Estimates, from a fitted model

# ML-estimated mean atomic volume [Å³]; ML-estimated ΔH_f [eV/atom]
Ni2Zr3U = 19.0, -0.32
ZrUSe3 = 23, -1.61
KUSe3Ag = 27, -1.24
PH6AgC2U2O2 (P-1) = 11.7, -0.89
TiU2K2Cs2Se11 = 32, -1.34
USe6O6F30 = 15.4, -1.82
U3Y4Rb6Br12O12 = 26, -2.74
PuGa2Si1.84Au0.16 = 19.2, -0.45